ML estimates for possibly hypothetical materials (not calculations):

| crystal | method | result |
|---|---|---|
| R-3m Bi2Te2S(0001) on Fd-3m Ca2Ta2O7(100) | ML-r2SCAN+rVV10 with HSE06 band edges | valence band offset of Bi2Te2S with respect to Ca2Ta2O7 0.65 eV |
| monoclinic AlGa3N4(010) [wurtzite (11-20)]/tetragonal PtS(101) heterojunction | ML-r2SCAN+rVV10 with HSE06 band edges | valence band offset of AlGa3N4 with respect to PtS -1.10 eV |
| cubic Si(110)/orthorhombic InS(010) heterojunction | ML-r2SCAN+rVV10 with HSE06 band edges | valence band offset of Si with respect to InS 0.64 eV |
| cubic CdTe(110)/tetragonal CuGaTe2(110) heterojunction | ML-r2SCAN+rVV10 with HSE06 band edges | valence band offset of CdTe with respect to CuGaTe2 -0.53 eV |
| rhombohedral Bi2Se3(0001)/hexagonal MoSe2(0001) heterojunction | ML-r2SCAN+rVV10 with HSE06 band edges | valence band offset of Bi2Se3 with respect to MoSe2 -0.46 eV |
| monoclinic Bi2O3(010)/hexagonal MgTe(10-10) heterojunction | ML-r2SCAN+rVV10 with HSE06 band edges | valence band offset of Bi2O3 with respect to MgTe -0.92 eV |
| cubic PbSe(110)/cubic ZnGa2O4(100) heterojunction | ML-r2SCAN+rVV10 with HSE06 band edges | valence band offset of PbSe with respect to ZnGa2O4 3.46 eV |
| cubic SrF2(110)/cubic PbS(100) heterojunction | ML-r2SCAN+rVV10 with HSE06 band edges | valence band offset of SrF2 with respect to PbS -5.12 eV |
| P63/mmc MoTe2(0001) on P-3m1 Hf2N2S(01-11) | ML-r2SCAN+rVV10 with HSE06 band edges | valence band offset of MoTe2 with respect to Hf2N2S 0.12 eV |
| rock-salt KF(100)/cubic ScNiSb(110) heterojunction | ML-r2SCAN+rVV10 with HSE06 band edges | valence band offset of KF with respect to ScNiSb -6.78 eV |
| Fm-3m SrO(100) on R-3m Ba3Nb2O8(01-12) | ML-r2SCAN+rVV10 with HSE06 band edges | valence band offset of SrO with respect to Ba3Nb2O8 1.90 eV |
| HfO2(011) (Pbca)/orthorhombic YCuS2(001) heterojunction | ML-r2SCAN+rVV10 with HSE06 band edges | valence band offset of HfO2 with respect to YCuS2 -2.29 eV |